* Na8SrSn5Sb2Se7 (No. 4): ML-r2SCAN+rVV10 and r2SCAN IR intensity of the most intense mode 538 km/mol
* Ba2TbRuO6 (No. 14): ML-r2SCAN and HSE06 IR intensity of the most intense mode 2510 km/mol
* Mg8Ag3O6F7 (P1): ML-DFT (r2SCAN) IR intensity of the most intense mode 1374 km/mol
* Ca3Bi2Te2Se4 (No. 166): ML-r2SCAN+rVV10 and r2SCAN IR intensity of the most intense mode 1335 km/mol
* barium metavanadate (BaV2O6) (No. 15): ML-DFT (r2SCAN) IR intensity of the most intense mode 3062 km/mol
* weberite-type Sm3TaO7 (No. 20): ML-r2SCAN and HSE06 IR intensity of the most intense mode 1675 km/mol
* Na3Sb4 (No. 8): ML-r2SCAN+rVV10 and r2SCAN IR intensity of the most intense mode 144 km/mol
* Er2CdO4 (No. 227): ML-DFT (r2SCAN) IR intensity of the most intense mode 3473 km/mol
* BeMg3S4 (P-43m): ML-DFT (r2SCAN) IR intensity of the most intense mode 1818 km/mol
* Na2Ga2ThSi3O12 (No. 142): ML-DFT (r2SCAN) IR intensity of the most intense mode 2860 km/mol
* CaMnF4 (No. 35): ML-r2SCAN+U and HSE06 IR intensity of the most intense mode 397 km/mol
* MnMoF5 (No. 15): ML-r2SCAN+U and HSE06 IR intensity of the most intense mode 698 km/mol
* NaMgF3 (Pnma): ML-DFT (r2SCAN) IR intensity of the most intense mode 175 km/mol
* CaBeCo2O5 (No. 14): ML-DFT (r2SCAN) IR intensity of the most intense mode 1055 km/mol
* NaGe2O5 (P1): ML-DFT (r2SCAN) IR intensity of the most intense mode 749 km/mol
* LaTa3O9 (C2): ML-DFT (r2SCAN) IR intensity of the most intense mode 3124 km/mol
* CaSc2Ge6Se5S5 (No. 8): ML-r2SCAN+rVV10 and r2SCAN IR intensity of the most intense mode 1525 km/mol
* Zr3Mo4Se14 (No. 68): ML-r2SCAN+rVV10 and r2SCAN IR intensity of the most intense mode 724 km/mol
* Gd3Sc3Cu4S2O17 (No. 62): ML-r2SCAN+U and HSE06 IR intensity of the most intense mode 2993 km/mol
* Bi2MgSe4 (No. 227): ML-r2SCAN+rVV10 and r2SCAN IR intensity of the most intense mode 1481 km/mol
* KLiNb2O4 (No. 164): ML-r2SCAN+rVV10 and r2SCAN IR intensity of the most intense mode 1727 km/mol
* Ni3VO5 (No. 8): ML-r2SCAN+U and HSE06 IR intensity of the most intense mode 1223 km/mol
* Cs3KPb4Br12 (No. 25): ML-r2SCAN+rVV10 and r2SCAN IR intensity of the most intense mode 584 km/mol
* Cr2OF3 (No. 6): ML-PBEsol+U IR intensity of the most intense mode 720 km/mol
* Na2PtCl4 (No. 123): ML-r2SCAN+rVV10 and r2SCAN IR intensity of the most intense mode 205 km/mol
* KCoSe2 (No. 12): ML-r2SCAN+rVV10 and HSE06 IR intensity of the most intense mode 85 km/mol
* SrCa5Te6 (No. 12): ML-r2SCAN+rVV10 and r2SCAN IR intensity of the most intense mode 824 km/mol
* La3PF6 (Pbcm): ML-DFT (r2SCAN) IR intensity of the most intense mode 727 km/mol
* SrBeZn2Se2S2 (No. 12): ML-r2SCAN+rVV10 and r2SCAN IR intensity of the most intense mode 547 km/mol
* Ba2OF2 (No. 137): ML-DFT (r2SCAN) IR intensity of the most intense mode 753 km/mol
* Mn2Fe2Si3Mo3O19 (P-1): ML-r2SCAN+U and HSE06 IR intensity of the most intense mode 3836 km/mol
* NaSr3SbO6 (No. 167): ML-DFT (r2SCAN) IR intensity of the most intense mode 1386 km/mol